P4_2/mnm ZnF2(101) with an I4/mcm Ir3Si(101) overlayer by ML-r2SCAN+rVV10 with HSE06 band edges (remark: this method failed a lab check) → electron barrier 2.09 eV